Estimates, from a fitted model

compound | ML-estimated band gap [eV]
Al0.7TeSi0.3: 1.91
RbInSe1.98Te0.02: 2.48
Ir2Cs10O9: 1.05
Nd0.4La0.6In3S6: 1.34
Hf0.49Ti0.51Se2: 0.30
KGa4SnSbS9: 2.64
Gd2BCrO6: 3.46
AgCeBaS3: 2.10
Nd4TiTe1.2Se2.8O4: 0.45
CeZn3P2.97N0.03: 0.45
GdKS4: 2.38
Zr0.88Ti0.12S3: 1.78
SnSe0.67S0.33: 0.93
Ir2Mg2O7: 0.21
Bi2Cu4O7: 1.25
MnF2O6: 2.19
Pc Li2BeSnS4: 3.13
Cd4TiP4: 1.15
VYbZn2S6: 1.41
CsTa0.06Nb0.94WO6: 3.41
CuInSe1.54S0.46: 1.10
SnTe1.98S0.02: 0.33
Cs0.2Rb0.8VO3: 2.88
Cs2SeCl4.5O1.5: 2.59
Zn6Sc6MgSe16: 1.75
Nb2SiPdO8: 2.19
Zn0.96Hg0.04Te: 2.00
Cd8Na2Sr3Sb8: 0.39
Ni0.78Fe0.22O: 3.25
Ba0.2Sr0.8MnIrO6: 0.52
Zn2N0.77P0.23Cl: 2.88
BiKCs2Br6: 2.68